non-crystalline Pb0.41Bi0.33W0.26O1.69
functional: ML-r²SCAN with HSE06's shift
remark: a learned potential made the glass; this method failed a lab check
predicted Tauc gap energy ET: 3.39 eV

non-crystalline silicon boron oxynitride (B/(Si+B) = 0.48, N/(N+O) = 0.22)
functional: ML-r²SCAN with HSE06's shift
remark: a learned potential made the glass; this method failed a lab check
predicted Tauc gap energy ET: 5.64 eV

non-crystalline Sr0.8Al0.2O1.1
functional: ML-r²SCAN with HSE06's shift
remark: a learned potential made the glass; this method failed a lab check
predicted Tauc gap energy ET: 4.11 eV

non-crystalline Hf0.61Te0.22Ti0.17O2
functional: ML-r²SCAN with HSE06's shift
remark: a learned potential made the glass; this method failed a lab check
predicted Tauc gap energy ET: 4.01 eV